Machine-learning estimates, not calculations

Formula  Functional  Remark  W_sep [J/m2]
Ir(111)–WO2(100) interface  ML-predicted r²SCAN+rVV10  this method has passed no lab check, and failed one on pairs that react  2
Sr(111)–MgB-ended MgB2(10−14) interface  ML-predicted r²SCAN+rVV10  this method has passed no lab check, and failed one on pairs that react  1.7
NdHg(111)/LaMg2(111)  ML-predicted r²SCAN+rVV10  -  1.8
K(110)/Pd2B(101)  ML-predicted r²SCAN+rVV10  -  1.4
Cr(110)–Si-ended V3Si(111) interface  ML-predicted r²SCAN+rVV10  this method has passed no lab check, and failed one on pairs that react  3.9
P63/mmc Er(10-11) on P63/mmc AlTi4N3(0001)  ML-predicted r²SCAN+rVV10  -  3.3
K(110)–TiO2-ended BaTiO3(001) interface  ML-predicted r²SCAN+rVV10  this method failed a lab check: a work of adhesion's change between two substrates  1.3
MgSiAs2(001)/In4Se3(010)  ML-predicted r²SCAN+rVV10  -  0.6